# Machine-learning estimates for known or invented materials (not first-principles results)

an ML model of the study of adsorption in HSE06 (starting from r²SCAN's structures) run on (100) Sr₃Sc₂BiRuO₈ surface in Cmmm finished: ΔE_O* (HSE06) = 0.69 eV
ML-r2SCAN run on (101̄) CoNbTe₂ surface in P2₁/m finished: r²SCAN adsorption energy of H = 0.14 eV
an ML model of the study of adsorption in HSE06+D4 (starting from r²SCAN's structures) run on (011) Y₂Zn₃ surface in Fdd2 finished: energy of adsorption of hydrogen from D4-corrected HSE06 = -0.98 eV
an ML model of the study of adsorption in HSE06 (starting from r²SCAN's structures) run on (100) MgSc₂ZnGe₄ surface in I4/mmm finished: ΔE_N* (HSE06) = -0.63 eV
ML-BEEF-vdW, on RPBE's structures run on (001) La₃Tm₂P₂N₄ surface in I4/mmm finished: adsorption energy ΔE_H calculated with the BEEF-vdW functional = -0.26 eV
ML-RPBE run on (111) Ca₄MgIn₅ surface in P4/mmm finished: ΔE_O (RPBE) = -1.36 eV
an ML model of the study of adsorption in HSE06+D4 (starting from r²SCAN's structures) run on (111) DyNi₃C surface in Pm3̄m finished: energy of adsorption of fluorine from D4-corrected HSE06 = -2.13 eV
ML-RPBE run on (100) Co₅Al₆ surface in Immm finished: ΔE_H (RPBE) = -0.55 eV
an ML model of the study of adsorption in HSE06 (starting from r²SCAN's structures) run on (001) Mn₂ZnAg₄Pd₃ surface in P4/mmm finished: ΔE_H* (HSE06) = 0.06 eV
ML-RPBE run on (100) Sr₂Ge₂Si surface in P2₁/m finished: ΔE_S (RPBE) = -1.60 eV
an ML model of the study of adsorption in HSE06 (starting from r²SCAN's structures) run on (013̄) La₄Si₅P₃RuN₃O₂₁ surface in P1̄ finished: ΔE_ads(OH) at the HSE06 level = -0.02 eV
an ML model of the study of adsorption in HSE06+D4 (starting from r²SCAN's structures) run on (100) Dy₂B₄C surface in Immm finished: energy of adsorption of chlorine from D4-corrected HSE06 = -3.05 eV
ML-RPBE run on AsSc2Te4 in C2/m, (20-3) surface finished: ΔE_H (RPBE) = 0.30 eV
ML-RPBE run on Hf2S3 in R-3, (0001) surface finished: ΔE_Cl (RPBE) = -2.51 eV
ML-RPBE run on (310) Fe₃Sn₂S₂ surface in I2₁3 finished: ΔE_H (RPBE) = -0.13 eV
ML-r2SCAN run on IrFe2Ni9 in P4/mmm, (111) surface finished: r²SCAN adsorption energy of F = -0.72 eV
an ML model of the study of adsorption in HSE06+D4 (starting from r²SCAN's structures) run on V4AlC3 in P63/mmc, (10-10) surface finished: energy of adsorption of oxygen from D4-corrected HSE06 = -1.83 eV
ML-RPBE run on (100) Sc₃Al surface in P4₂nm finished: ΔE_N (RPBE) = -3.33 eV
an ML model of the study of adsorption in HSE06 (starting from r²SCAN's structures) run on (101) Hf₂ZrNi₄Sb₄ surface in I4̄2m finished: ΔE_N* (HSE06) = -0.88 eV
ML-RPBE run on (101̄0) PdCuSb₂ surface in P3̄m1 finished: ΔE_O (RPBE) = 1.53 eV
ML-r2SCAN run on (011̄2) Os₂CoAs₃ surface in P3̄m1 finished: r²SCAN adsorption energy of H = -0.61 eV
ML-RPBE run on (111) AgPd₅Se₈ surface in F4̄3m finished: ΔE_N (RPBE) = 2.03 eV
ML-r2SCAN run on (110) Y₂FeO₆ surface in Pbcn finished: r²SCAN adsorption energy of C = 2.76 eV
an ML model of the study of adsorption in HSE06 (starting from r²SCAN's structures) run on Nb3O7 in C2, (001) surface finished: ΔE_S* (HSE06) = -0.37 eV